Properties predicted by machine learning for materials that may not exist (not calculations):

Task: estimate the ML-r2SCAN+U result for RbNaO₃F [#63].
Answer: hole mass 6.2 m_e

Q: What does ML-r2SCAN+rVV10 give for Na₂RbP [#11]?
A: The hole mass is 1.81 m_e.

Q: What does ML-r2SCAN+rVV10 give for Tb₄OsCl₄ [#15]?
A: The hole mass is 2.08 m_e.

Q: What does ML-r2SCAN+rVV10 give for Nd2NCl3 [Pbcn]?
A: The hole mass is 3.17 m_e.

Task: estimate the ML-r2SCAN+U result for Li₂FeIn₂O₅ [#10].
Answer: hole mass 12.9 m_e

Q: What does ML-r2SCAN+rVV10 give for Si₉H₈CuN₄O₃ [#6]?
A: The hole mass is 2.76 m_e.

Q: What does ML-r²SCAN give for RbCs₂NaH₄ [#2]?
A: The hole mass is 1.85 m_e.

Q: What does ML-r2SCAN+rVV10 give for Tb₂Se₃ [#70]?
A: The hole mass is 0.78 m_e.

Task: estimate the ML-r²SCAN result for Na2SnAs2 [Ibam].
Answer: hole mass 0.84 m_e

Task: estimate the ML-r²SCAN result for Rb₂Gd₂Mo₃WO₁₆ [#12].
Answer: hole mass 8.8 m_e

Task: estimate the ML-r2SCAN+rVV10 result for ZrZn8Ge3Si4P16 [I-4].
Answer: hole mass 0.59 m_e

Task: estimate the ML-r2SCAN+rVV10 result for ZrGe₂F₈ [#12].
Answer: hole mass 2.56 m_e

Task: estimate the ML-r2SCAN+rVV10 result for C₂H₁₂F₆N₂O₆P₂V₂ [#2].
Answer: hole mass 20.7 m_e

Q: What does ML-r2SCAN+rVV10 give for SrAu2SnSe3S [P1]?
A: The hole mass is 0.49 m_e.

Task: estimate the ML-r2SCAN+U result for SiMoO4 [Cmmm].
Answer: hole mass 1.72 m_e

Q: What does ML-r2SCAN+rVV10 give for SrZrGe₂O₇ [#14]?
A: The hole mass is 5.2 m_e.

Task: estimate the ML-r²SCAN result for K₃Bi₃O₆(RuO₄)₂ [#14].
Answer: hole mass 6.3 m_e

Task: estimate the ML-r2SCAN+rVV10 result for Cs2TaI2Cl4 [P3m1].
Answer: hole mass 7.5 m_e

Task: estimate the ML-r²SCAN result for Na₂In₂PdS₆ [#9].
Answer: hole mass 1.84 m_e

Task: estimate the ML-r2SCAN+rVV10 result for C₁₄H₁₄Au₂I₂N₄ [#2].
Answer: hole mass 3.11 m_e

Task: estimate the ML-r²SCAN result for Sc₂Pd₂BiSb [#6].
Answer: hole mass 0.33 m_e

Task: estimate the ML-r2SCAN+rVV10 result for Rh2ZrS5 [P-3m1].
Answer: hole mass 1.07 m_e

Task: estimate the ML-r2SCAN+rVV10 result for Cs3YO3 [P213].
Answer: hole mass 8.6 m_e

Q: What does ML-r2SCAN+rVV10 give for C₇H₁₄Cl₂O₃ [#31]?
A: The hole mass is 8.5 m_e.